Predictions of a model fitted to DFT for real and hypothetical materials (not first-principles results):

compound & space group & case & theory & remark & formation energy for E$_{F}$ in the middle of the band gap [eV] \\
\hline
Zn3BeTe4 & I-42m & In on Be's site, in the growth that favours it most & ML-r2SCAN+rVV10 with HSE06 band edges & further charges may be stable & 0.83 \\
double perovskite MoZnBa$_{2}$O$_{6}$ & - & K$_{Ba}$ center, at the chemical potential limit most favorable to the defect & ML-r2SCAN with HSE06 band edges & further charges may be stable & 0.83 \\